# Values estimated by a neural network for possibly hypothetical materials (not calculations)

Calculations on the Y-Ir-La compound YIr<sub>4</sub>La<sub>8</sub> (#116) with ML-r2SCAN, quasi-harmonic to first order yield a mean linear thermal expansion at 300 K by r2SCAN of 9.5 10⁻⁶/K.

Calculations on Pb2MgO2Br2 (C2/m) with ML-r2SCAN+rVV10 yield a bulk modulus of 34.2 GPa.

Calculations on a Bi<sub>4</sub>Te<sub>3</sub>(10-14) [R-3m]/As<sub>2</sub>Se<sub>3</sub>(010) [P2<sub>1</sub>/c] junction with ML-r2SCAN+rVV10 with HSE06 band edges yield a valence offset (film less substrate) of 1.19 eV.

With ML-r²SCAN, we obtain for Br<sub>3</sub>F<sub>4</sub>Nb<sub>3</sub>Te (#156) an electronic permittivity by r2SCAN of 5.41.

With ML-r²SCAN, we obtain for a (11-20) slab of calcium zinc sulfide Ca<sub>4</sub>ZnS<sub>5</sub> (#160) (from the bulk band edges) an ionization potential of 4.93 eV.

With ML-r²SCAN, we obtain for Ge<sub>3</sub>Li<sub>4</sub>Nb<sub>5</sub>O<sub>25</sub>Rh<sub>3</sub> (#1) a static permittivity of 23.4.

Calculations on the lithium gallium fluoride Li<sub>3</sub>GaF<sub>6</sub> (#33) with ML-r²SCAN yield a predicted band gap of 7.60 eV.

Calculations on AgCo2InTe6 (Cm) with ML-r2SCAN+rVV10 yield a predicted band gap of 0.00 eV.

With ML-r²SCAN, we obtain for a (001) slab of francium tantalum nitride FrTa<sub>3</sub>N<sub>5</sub> (#2) a surface energy of 0.26 J/m².

With ML-r2SCAN+rVV10, we obtain for amorphous SrO/Y₂O₃-doped SiO₂ (13.8 mol% SrO and 5.8 mol% Y₂O₃) (remark: a learned potential made the glass) a formation energy of -3.13 eV/atom.

With ML-r2SCAN with hybrid band edges, we obtain for the interface between a-Ga<sub>0.6</sub>Si<sub>0.4</sub>O<sub>1.7</sub> and AlGaAs<sub>2</sub> (remark: a learned potential made the glass; this method failed a lab check) an electron barrier of 0.25 eV.

With ML-r2SCAN with HSE06 band edges, we obtain for TiAl on top of AlN(10-10) (remark: this method failed a lab check) an electron barrier of 2.53 eV.

Calculations on a-Ta<sub>0.53</sub>In<sub>0.28</sub>Mg<sub>0.19</sub>O<sub>1.935</sub> with ML-r²SCAN (remark: a learned potential made the glass) yield a static dielectric constant of 17.0.

With ML-r²SCAN, we obtain for BGe<sub>2</sub>LaMn<sub>2</sub> (#123) a plasma frequency of 2.51 eV.

With ML-r²SCAN, we obtain for Be2AuAlO4 (P-3m1) (remark: without LO-TO splitting) a top optical phonon of 919 cm⁻¹.

With ML-HSE06+SOC, we obtain for the junction between Ga<sub>0.5</sub>Al<sub>0.5</sub>As and AlAs on InP(001) (remark: this method failed a lab check) an electron barrier from the first layer into the second of -0.10 eV.